Rough figures, taken from calculations and perturbed at random

Formula, Symmetry, System, Theory, 2D migration barrier in the (1 0 0) plane [eV]
monoclinic zirconium oxide, No. 14, "O-vacancy-assisted migration of O-site N, singly positive", approximate DFT-HSE06, 2.23